Approximate values from a learned model for real and hypothetical materials:

Calculations on bismuth vacancy (V_Bi) diffusion in Bi2Te2Se [#166] (ion charge: 3, path: the easiest) with ML-HSE06 on a learned potential's paths yield a migration energy of 1.4 eV. With ML-HSE06 on a learned potential's paths, we obtain for lanthanum vacancy (V_La) diffusion in LaSi3As5 [#19] (ion charge: 3, path: the easiest) a migration energy of 2.0 eV. With ML-r2SCAN on a learned potential's paths, we obtain for Si migration by the vacancy mechanism in MnSi2 [P6/mmm] (path: the easiest) a migration energy of 0.5 eV. Calculations on nitrogen vacancy (V_N) diffusion in Ti2CN [#123] (path: the easiest) with ML-r2SCAN on a learned potential's paths yield a migration energy of 4.2 eV. Calculations on migration of the germanium interstitial in YCoGe3 [#65] (path: the easiest) with ML-r2SCAN on a learned potential's paths yield a migration energy of 0.4 eV. With ML-HSE06 on a learned potential's paths, we obtain for arsenic vacancy (V_As) diffusion in arsenic triselenide (As2Se3) [#161] (ion charge: 3, path: the easiest) a migration energy of 0.8 eV. With ML-HSE06 on a learned potential's paths, we obtain for Sr migration by the vacancy mechanism in Cs2BaSr4Sc6Au2O18 [P-1] (charge: 2, path: the easiest) a migration energy of 1.9 eV. With ML-r2SCAN on a learned potential's paths, we obtain for migration of the selenium interstitial in Ta2Cu3Se3 [#8] (path: the easiest) a migration energy of 0.7 eV. Calculations on Cd migration by the interstitial mechanism in Cd4SeS3 [P-43m] (charge: 2, path: the easiest) with ML-HSE06 on a learned potential's paths yield a migration energy of 0.6 eV. With ML-r2SCAN on a learned potential's paths, we obtain for migration of the silicon interstitial in nickel disilicide (NiSi2) [#181] (path: the easiest) a migration energy of 0.5 eV. With ML-r2SCAN+rVV10 on a learned potential's paths, we obtain for migration of the oxygen interstitial in HgNiO3 [#167] (path: the easiest) a migration energy of 0.9 eV. Calculations on yttrium vacancy (V_Y) diffusion in yttrium indium oxide (YInO3) [#62] (ion charge: 3, path: the easiest) with ML-HSE06 on a learned potential's paths yield a migration energy of 2.8 eV. With ML-HSE06 on a learned potential's paths, we obtain for Sr migration by the interstitial mechanism in Sr2Ga2Te5 [Pna21] (charge: 1, path: the easiest) a migration energy of 0.7 eV. Calculations on zinc vacancy (V_Zn) diffusion in CaIrO3-type zinc metagermanate (path: the easiest) with ML-r2SCAN on a learned potential's paths yield a migration energy of 0.7 eV. With ML-r2SCAN+rVV10 on a learned potential's paths, we obtain for carbon vacancy (V_C) diffusion in C15H12Cl2O2 [#2] (ion charge: 1, path: the easiest) a migration energy of 1.0 eV. Calculations on migration of the tin interstitial in tin (Sn) [#227] (path: the easiest) with ML-r2SCAN on a learned potential's paths yield a migration energy of 0.2 eV. Calculations on oxygen vacancy (V_O) diffusion in HZO (HfZrO4) [#22] (ion charge: -2, path: the easiest) with ML-HSE06 on a learned potential's paths yield a migration energy of 0.5 eV. Calculations on Ba migration by the vacancy mechanism in Ba4O3H2 [Cmce] (charge: 2, path: the easiest) with ML-HSE06 on a learned potential's paths yield a migration energy of 0.9 eV. Calculations on potassium vacancy (V_K) diffusion in K2AuP [#63] (ion charge: 1, path: the easiest) with ML-HSE06 on a learned potential's paths yield a migration energy of 0.2 eV. Calculations on migration of the calcium interstitial in CaMg14Al [#38] (path: the easiest) with ML-r2SCAN on a learned potential's paths yield a migration energy of 0.4 eV. With ML-r2SCAN+rVV10 on a learned potential's paths, we obtain for thallium vacancy (V_Tl) diffusion in Tl2ZnCu6HgS6 [#194] (ion charge: 2, path: the easiest) a migration energy of 0.7 eV. With ML-r2SCAN on a learned potential's paths, we obtain for lanthanum vacancy (V_La) diffusion in Ba3LaTa3O12 [#2] (ion charge: 2, path: the easiest) a migration energy of 2.8 eV. Calculations on Sr migration by the vacancy mechanism in BaSrPaFeO6 [P21/c] (charge: 2, path: the easiest) with ML-HSE06 on a learned potential's paths yield a migration energy of 2.8 eV. With ML-r2SCAN on a learned potential's paths, we obtain for migration of the aluminum interstitial in SnRhAl3 [#129] (path: the easiest) a migration energy of 0.6 eV.